Estimates, from a fitted model

For each compound: ML-estimated high-frequency relative permittivity; ML-estimated volume per atom [Å³]; ML-estimated Debye temperature [K]
K<sub>5</sub>Mg<sub>2</sub>TeF<sub>7</sub>, 2.30, 18.29, 344
CaAl<sub>2</sub>B<sub>2</sub>O<sub>7</sub>, 2.33, 12.84, 549
Ce4Si3Se12, 6.3, 26.0, 221
KFe(MoO<sub>4</sub>)<sub>2</sub>, 3.72, 16.38, 292
Cs<sub>6</sub>CoPt<sub>9</sub>S<sub>13</sub>, 6.1, 25.8, 139
Zn4Al2Se7, 5.7, 23.3, 261
Sr<sub>4</sub>CaP<sub>12</sub> [No. 204], 8.9, 22.8, 326
Co0.25Mn0.75F2, 2.20, 12.53, 414
Cs2SrCa2Co2F12, 2.11, 16.26, 322
KGa2SbO6, 3.04, 13.64, 418
Na(NH<sub>3</sub>)Br, 2.51, 14.36, 265
Ba2In6Ga4Se8S9, 5.7, 26.2, 217
Al0.69In0.31N, 4.70, 11.78, 655
GaPSe<sub>4</sub>, 6.4, 26.3, 197
Al<sub>0.1</sub>In<sub>0.9</sub>N [No. 186], 6.4, 14.90, 407
Ba<sub>6</sub>CuBr<sub>8</sub>O<sub>3</sub>, 3.38, 29.5, 166
B<sub>0.0512</sub>Al<sub>0.5888</sub>In<sub>0.13</sub>Ga<sub>0.23</sub>N [No. 186], 4.59, 11.04, 701
NdDyS<sub>3</sub>, 7.0, 22.8, 288
Rb2Zn3Te4, 5.8, 32.5, 162
GdCoO3, 6.4, 10.54, 463
AuI<sub>3</sub> (gold(III) iodide), 10.7, 37.5, 104
TeRh<sub>2</sub>P<sub>2</sub>, 15.7, 16.75, 324
K<sub>3</sub>YV<sub>2</sub>Se<sub>8</sub>, 5.6, 29.1, 168
K<sub>2</sub>Mg<sub>2</sub>Ga<sub>3</sub>P<sub>5</sub>, 7.3, 22.7, 341